According to ML-r²SCAN, Ac1 Al4 Ca3 Cu12 Y3 (No. 123) has a shear modulus of 32.7 GPa.
At the ML-r2SCAN+rVV10 level, Au2 Ga1 Sr6 (No. 69) shows a free-carrier plasma frequency of 3.02 eV.
According to ML-r²SCAN, Dy3 Ge3 Ni1 Pd2 (No. 129) (remark: 4f levels left out) has a predicted band gap of 0.00 eV.
At the ML-r²SCAN level, the (101) surface of Ra2YO3Cl (P4/nmm) (from the bulk band edges) shows an ionization potential of 4.38 eV.